The following values are all machine-learning estimates of the named functional's results, rather than calculations or measurements. Some random noise has been added.

The relaxed work of separation (impurity left on the energetically preferred surface) that ML-r2SCAN assigns to the interface between TiAl(101) and CaZrO3(001) (orthorhombic perovskite structure) containing Ti at an areal density of 7.6 nm^-2 (remark: not checked against measurements) is 1.6 J/m2.
With ML-r2SCAN, the relaxed adhesion energy (work per area to split the interface, minimized over which surface keeps the impurity) for the interface between Zr(0001) and TiSi(110) (FeB structure) containing H at 1.27 monolayer coverage (remark: not checked against measurements) is 2.7 J/m².
For the impurity-modified work of separation for the Tl(0001)/Pd2Si(0001) (Fe2P structure) boundary decorated with 3.5e14 F atoms per square centimetre (remark: this method has passed no lab check, and failed one on pairs that react), the ML-r2SCAN+rVV10 value is about 1.5 J/m2.
Turning to a layer of Sn(100) on a substrate of KCl(001) (rock salt structure) with Zr at a dose of 7.7e14 cm^-2 sandwiched between them (remark: not checked against measurements), the ML-r2SCAN work of separation (relaxed, with the impurity staying on whichever surface gives the lower energy) amounts to about 0.1 J/m².
Going by ML-r2SCAN, the work of separation (relaxed, with the impurity staying on whichever surface gives the lower energy) for an overlayer of Sn(100) on ZrSiO4(101) (zircon structure) with 11.3 atoms/nm² of Al at the buried interface (remark: not checked against measurements) should be about 1.0 J/m2.
System: the Rh(111)/MgF2(101) (rutile structure) stack with 4.9e14 atoms/cm² of Cl between the layers (remark: this method failed a lab check: a work of adhesion's change between two substrates); functional: ML-r2SCAN+rVV10; relaxed interfacial work of separation: 0.2 J/m2.
Turning to an interface holding F at a coverage of 1/4 ML between Ni(001) and ZrO2(-111) (baddeleyite structure) (remark: not checked against measurements), the ML-r2SCAN work of adhesion (energy per area to part the interface into relaxed surfaces, leaving the impurity where the energy is lower) amounts to about 1.0 J/m2.
At the ML-r2SCAN+rVV10 level, the relaxed separation work (lower of the values for leaving the impurity on the film or on the substrate) for W(110)/PtSi(111) (MnP structure) with a sheet density of 9.0e14 O atoms per cm² between film and substrate (remark: this method has passed no lab check, and failed one on pairs that react) is about 1.66 J/m2.
For a film of W(110) on quartz-type SiO2(0001) with Cl at an areal density of 7.3 nm^-2 at the interface (remark: not checked against measurements), ML-r2SCAN gives the work of separation (relaxed separated slabs minus the joined interface, per unit area, with the impurity on its preferred side) as 0.09 J/m².
Question: For the CuPd(110)/Sr-ended cubic perovskite-type SrVO3(001) boundary decorated with 0.67 ML of C (remark: this method has passed no lab check, and failed one on pairs that react), what is the relaxed separation work (lower of the values for leaving the impurity on the film or on the substrate) in ML-r2SCAN+rVV10? Answer: about 1.51 J/m².
Next is the interface between CoAl(110) and ZrO2(-111) (baddeleyite structure) containing 0.54 ML of H (remark: not checked against measurements), where ML-r2SCAN puts the impurity-modified work of separation at 0.46 J/m².
Entry for Sc-ended aluminium diboride-type ScB2(0001) covered first with a sheet density of 1.3e15 C atoms per cm² and then with Cu(111) (remark: this method has passed no lab check, and failed one on pairs that react): ML-r2SCAN+rVV10 work of separation (relaxed separated slabs minus the joined interface, per unit area, with the impurity on its preferred side) = 2.6 J/m2.
